Zn2Na (Fd-3m) / ML-r2SCAN meta-GGA / product of electrical resistivity ρ and carrier mean free path λ 12 ×10⁻¹⁶ Ω m²
RhCa2Si2 (C2/m) / ML-r2SCAN meta-GGA / product of electrical resistivity ρ and carrier mean free path λ 27 ×10⁻¹⁶ Ω m²
Mn2YGeC (Cmcm) / ML-r2SCAN meta-GGA / product of electrical resistivity ρ and carrier mean free path λ 30 ×10⁻¹⁶ Ω m²
GaAu3Fe4 (Immm) / ML-r2SCAN meta-GGA / product of electrical resistivity ρ and carrier mean free path λ 12 ×10⁻¹⁶ Ω m²
Ir4YLaCa2 (Amm2) / ML-r2SCAN meta-GGA / product of electrical resistivity ρ and carrier mean free path λ 27 ×10⁻¹⁶ Ω m²
Sr2Rh3Zn2 (C2/m) / ML-r2SCAN meta-GGA / product of electrical resistivity ρ and carrier mean free path λ 25 ×10⁻¹⁶ Ω m²
AlMgYBa (R3m) / ML-r2SCAN+rVV10 / product of electrical resistivity ρ and carrier mean free path λ 47 ×10⁻¹⁶ Ω m²
CdAgP2Se6 (P-4m2) / ML-r2SCAN+rVV10 / product of electrical resistivity ρ and carrier mean free path λ 50 ×10⁻¹⁶ Ω m²
Sc5InSe4 (I4/m) / ML-r2SCAN meta-GGA / product of electrical resistivity ρ and carrier mean free path λ 21 ×10⁻¹⁶ Ω m²
Hf2Sc2Al3Ga2NiIr7 (Amm2) / ML-r2SCAN meta-GGA / product of electrical resistivity ρ and carrier mean free path λ 28 ×10⁻¹⁶ Ω m²
Ga2Pd8In (C2/m) / ML-r2SCAN meta-GGA / product of electrical resistivity ρ and carrier mean free path λ 13 ×10⁻¹⁶ Ω m²
Ga3Rh2Si (P-6m2) / ML-r2SCAN meta-GGA / product of electrical resistivity ρ and carrier mean free path λ 12 ×10⁻¹⁶ Ω m²